Neural-network predictions for real and hypothetical materials.

With ML-HSE06+D3, we obtain for yttrium scandate (YScO3) (R-3c, no. 167) an E_f of -3.72 eV/atom.